ML estimates for real and hypothetical materials (not calculations):

When β-Al0.25Ga1.75O3/β-Ga2O3 on β-Al1.5In0.5O3(001) is calculated with an ML model of a dielectric-dependent hybrid with spin–orbit coupling (remark: this method failed a lab check), the electron barrier from the first layer into the second is -0.2 eV.

When Ca$_{5}$As$_{3}$H in P6$_{3}$/mcm, #193 is calculated with ML-DD-RSH-CAM with spin-orbit coupling, the predicted band gap is 1.2 eV.

We ran ML-r²SCAN on the Ti$_{3}$Hf–amorphous ZrO$_{2}$ interface (remark: a learned potential made the glass; this method failed a lab check) and found that its effective work function is 3.7 eV.

When amorphous Al75Si13Y12 oxide is calculated with ML-r²SCAN+rVV10 (remark: a learned potential made the glass), the formation energy is -3.3 eV/atom.

When BL AuGaS$_{3}$ is calculated with ML-r²SCAN+rVV10 (remark: this method failed a lab check), the work of separation is 0.27 J/m².

We ran ML-r²SCAN+rVV10 with HSE06 band edges on substitutional magnesium on the aluminum site (MgAl) in ordered AgIn$_{0.5}$Al$_{0.5}$Se$_{2}$ in I$\bar{4}$, #82 (in the growth that favours it most) (remark: further charges may be stable) and found that its formation energy with Fermi level in mid gap is 0.4 eV.

When La2MnScSe6 in P21/c is calculated with ML-r²SCAN (remark: without LO-TO splitting), the top optical phonon is 261 cm⁻¹.

We ran ML-r²SCAN on the Ti$_{3}$Co–amorphous HfO$_{2}$ interface (remark: a learned potential made the glass; this method failed a lab check) and found that its effective work function is 3.5 eV.

We ran ML-r²SCAN with HSE06's shift on 50B$_{2}$O$_{3}$–25La$_{2}$O$_{3}$–25Ta$_{2}$O$_{5}$ glass (mol%) (remark: a learned potential made the glass; this method failed a lab check) and found that its predicted Tauc gap is 5.3 eV.

We ran ML-HSE06 with spin–orbit coupling on Zn0.9375Cd0.0625Te/In0.1875Al0.8125As0.375P0.3125Sb0.3125 on GaAs0.5625Sb0.4375(001) (remark: this method failed a lab check) and found that its electron barrier from the first layer into the second is -0.5 eV.

When the (001) surface of Sr$_{2}$CrO$_{5}$ in C2/c, #15 (from the bulk band edges) is calculated with ML-r²SCAN, the ionization potential is 5.2 eV.

When the (210) surface of ThMn$_{10}$In$_{6}$Co$_{3}$ in C2, #5 is calculated with ML-r²SCAN, the surface energy is 1.3 J/m².